Approximate values: calculated results with some random noise added.

Modelling crystalline W₃HfC₄ on amorphous HfO₂, interfacial oxygen 7 nm⁻² (remark: a learned potential made the glass) with approximate DFT (r2SCAN), one finds that the unrelaxed work of separation is 3.26 J/m².
The unrelaxed work of separation obtained with approximate DFT (r2SCAN) for crystalline Nb3TaC4 on amorphous HfO2 with 7 O/nm² between them (remark: a learned potential made the glass) is 2.7 J/m².
Method: approximate DFT (r2SCAN); property: transition level above valence band (0/-1); structure: the lanthanum-carbon pair (La(Hf)–C(O)) in monoclinic hafnium oxide; value: about 2.2 eV.
The electron barrier obtained with approximate r2SCAN with HSE06 band edges for Mo₃Os/InAlP₂(001) (remark: this method failed its lab check) is about 1.08 eV.
Note that the approximate PBE0 binding energy (positive if they attract) (In_Hf(0) + Mg_Hf(+1) → In_Hf–Mg_Hf(+1)) for In on Hf's site next to Mg on Hf's site in monoclinic HfO2 (P21/c) (remark: the host may rearrange around In_Hf–Mg_Hf(+1); the host may rearrange around Mg_Hf(+1)) is about 0.6 eV.
If approximate DFT (r2SCAN) is used for the B-on-Al or B-on-In substitutional defect at the interface of In₀.₅Al₀.₅As on (001) InP (1.43×10¹⁴ cm⁻²), the resulting segregation energy (from the interior of In0.5Al0.5As) is -0.22 eV.
The predicted segregation energy (from the interior of Ge) for Br as an interstitial at the interface of Ge on Si(110) (1.59×10¹⁴ per cm²) (remark: another sort of site lies lower), using approximate hybrid DFT (HSE06), is 0.0 eV.
Evaluating the binding energy (positive if they attract) (P_Si(+1) + v_N(-1) → P_Si–v_N(0)) for the vacancy-phosphorus pair (Vac(N)–P(Si)) in beta-silicon nitride (P6₃/m) (remark: P_Si–v_N can rearrange into a lower defect) with approximate DFT (r2SCAN) gives about 2.36 eV.
Within the approximate hybrid DFT (HSE06) approximation, the binding energy (positive if they attract) (Fermi level at the conduction band's bottom) for the sulfur-aluminum pair (S(N)–Al(Ga)) in wurtzite gallium nitride takes the value -0.23 eV.
Here the conduction offset (film less substrate) for NaYS₂(10-14) covered by cubic ZnS(110) is given by approximate r2SCAN+rVV10 with HSE06 band edges as about 0.15 eV.
This section concerns Zn_Ge or Zn_Si at the Ge/Si(111) interface (1.95×10¹⁴ cm⁻²), whose partition energy (inside Ge less inside Si) in approximate hybrid DFT (HSE06) is about -0.98 eV.
Within approximate hybrid DFT (HSE06), the metastable transition level below conduction band (+1/0) for the sulfur-oxygen pair (S(P)–O(P)) in zincblende gallium phosphide (remark: the host may rearrange around O_P–S_P(0)) comes to about 1.37 eV.
